Surrogate-model predictions

When I4/mmm WSi2(001) deposited on Fd-3m Bi2Ir2O7(100) is calculated with surrogate r2SCAN+rVV10, the work of separation is 2.43 J/m².
We ran surrogate r2SCAN+rVV10 on R-3m Sr3V2O8(01-12) deposited on P6_3mc BeO(11-20) and found that its work of separation is 0.78 J/m².